README: all listed values are machine-learned estimates of what the stated method would give and should not be cited as calculations or measurements. Some random noise has been added.

The predicted pair binding energy (neutral defects, energy cost of separating the pair) for a scandium–phosphorus defect pair (Sc_Hf–P_Hf) in monoclinic HfO2 (P21/c), using ML-predicted DFT-HSE06, is 5.9 eV.
Checked the ML-predicted DFT-HSE06 binding energy (positive if they attract) (between neutral defects) for Cr in an interstitial position neighboring a Ta dopant on a Ce site (Cr$_{i}$–Ta$_{Ce}$) in ceria (cerium(IV) oxide) and got 1.4 eV.
Note that the ML-predicted DFT-HSE06 pair binding energy for neutral defects (> 0 is attractive) for Au on Ge's site next to Cl on O's site in alpha-quartz GeO2 (P3121) is 4.9 eV.
We report the ML-predicted DFT-HSE06 binding energy (energy released when two neutral defects form a neutral pair) for the Cu-on-Te substitution next to a vacancy on the Mo sublattice in single-layer MoTe2 as 1.5 eV.
Turning to a N interstitial defect paired with a Zr interstitial defect in 3C-SiC, the ML-predicted DFT-HSE06 binding energy (positive if they attract) (between neutral defects) amounts to 3.65 eV.
The ML-predicted DFT-HSE06 data give the pair binding energy (neutral defects, energy released on pairing) for a vanadium-for-gallium substitution next to hydrogen at an interstitial site in 3C-GaP as about 1.3 eV.
The value we adopt for the ML-predicted DFT-HSE06 pair binding energy (neutral defects, > 0 is attractive) of germanium-site lanthanum neighboring the niobium interstitial in rutile GeO2 (P42/mnm) is about 4.26 eV.
With the ML-predicted DFT-HSE06 functional, the binding energy (positive if they attract) (between neutral defects) for the Liᵢ–S_Sb pair in zinc-blende GaSb (F4̄3m) works out to 1.0 eV.
As for Ca on Ga's site next to interstitial Ta in InGaZnO4 (P2/m, an ordered alloy), the binding energy of the complex (positive means attraction) for neutral pair from neutral constituents with ML-predicted DFT-HSE06 comes out at 4.1 eV.
The short answer is that the ML-predicted DFT-HSE06 binding energy (energy cost of separating the pair) for neutral pair from neutral constituents for a complex of Ti in an interstitial position and a substitutional Br impurity at the Se site in 2H-WSe2 is 0.3 eV.
This section concerns the As_Zn-Au_Zn associate in cubic zinc selenide, whose association energy for neutral defects (positive means attraction) in ML-predicted DFT-HSE06 is 1.93 eV.
